The following values are all machine-learning estimates of the named functional's results, rather than calculations or measurements. Some random noise has been added.

At the ML-estimated HSE06 level, the binding energy of the added interstitial for the defect in Si made by adding interstitial Nb to a vacancy decorated with three Ga on adjacent substitutional sites (remark: all defects neutral) is 1.5 eV.
The pair binding energy (neutral charge states, negative if unbound) for a pair of adjacent defects in Ge (Fd-3m) comprising one La atom in place of a host Ge atom and a substitutional Nb atom, according to ML-estimated HSE06, is 2.88 eV.
Checked the ML-estimated HSE06 binding energy for a pair of adjacent defects in SiGe, ordered as zinc blende (the real alloy is random) comprising Al substituting for Ge and the Li-on-Ge substitution (remark: all defects neutral) and got 0.87 eV.
For the defect in Si made by adding interstitial Na to the dopant-decorated vacancy As4V, the trap binding energy (last interstitial only, all species neutral, positive if trapped) expected from ML-estimated HSE06 is 2.2 eV.
The ML-estimated HSE06 functional places the pair binding energy (neutral charge states, negative if unbound) for a substitutional Mo atom immediately neighbouring substitutional N in Ge at 2.4 eV.
Applied to a vacancy decorated with two Sb and two Te on adjacent substitutional sites in Si (Fd-3m), ML-estimated HSE06 gives the vacancy-dopant cluster binding energy (amount by which the neutral cluster lies below all its isolated neutral parts) as about 9.0 eV.
The neutral binding energy (referenced to the two isolated neutral defects, positive if pairing is favoured) that ML-estimated HSE06 assigns to Ag substituting for Si adjacent to a single Ge vacancy in SiGe is about 1.53 eV.
The ML-estimated HSE06 result for the pair binding energy of a single H interstitial as a nearest neighbour of the Se-on-Si substitution in SiGe, ordered as zinc blende (the real alloy is random) (remark: all defects neutral) is 1.29 eV.
For an interstitial Cu atom directly beside the Mg-on-Ge substitution in SiGe, ordered as zinc blende (the real alloy is random), the ML-estimated HSE06 binding energy (energy released when two neutral defects form a neutral pair) is 2.1 eV.
Checked the ML-estimated HSE06 interstitial binding energy (relative to the existing neutral cluster and a distant neutral interstitial, positive if bound) for the complex formed when the Hf interstitial joins a vacancy with two Zn on neighbouring lattice sites in germanium and got 2.6 eV.
The total binding energy (neutral cluster relative to all its separate neutral parts, positive if bound) that ML-estimated HSE06 assigns to a vacancy decorated with three C and one S on adjacent substitutional sites in silicon is 4.9 eV.
For the cumulative binding energy for a single As3PV defect in silicon (remark: all defects neutral), the ML-estimated HSE06 value is 7.0 eV.
